Estimates, from a fitted model

ML-estimated second-order elastic constant C44 [GPa]
Au0.15Pt0.85 = 77
FGaNi4 = 70
N5C3 = 5.2
K3YSb2O8 = 31.8
Hf0.88Y0.12O1.909 = 70
Sc2Ga = 49.6
Mg2.7416Hg0.2384Se4 = 24.2
Rb3Ba4Zr2Mn3F25 = 21.2
Fe2AgPO6 = 51
Er3Co28.4Ni0.6Si4B10 = 111
Dy6Ti23 = 36.1
TaAg3Cl4F4 = 5.3
K6Tc2O7 = 15.4
Ba3TlI3F6 = 11.2
K3CsCr2O8 = 10.6
Sc3Mn3Sn2Si = 64